This document contains no calculations or measurements, only machine-learned estimates of what each named method would give. Some random noise has been added.

Applied to the tantalum–chromium complex (Ta(Ce)–Crᵢ) in fluorite ceric oxide, surrogate DFT-HSE06 gives the binding energy of the complex (neutral defects, > 0 is attractive) as about 1.44 eV.
In this work, the E_bind for neutral defects (> 0 is attractive) for F on O's site next to interstitial Co in bixbyite In2O3 (Ia-3) at the surrogate DFT-HSE06 level is -0.1 eV.
Going by surrogate DFT-HSE06, the complex binding energy for neutral defects (isolated defects minus complex) for Be on La's site next to Cl on O's site in hexagonal La2O3 (P-3m1) should be 4.5 eV.
With exchange and correlation described by surrogate DFT-HSE06, the binding energy (positive if they attract) (between neutral defects) for the B_i-O_i associate in zinc-blende GaAs is 2.3 eV.
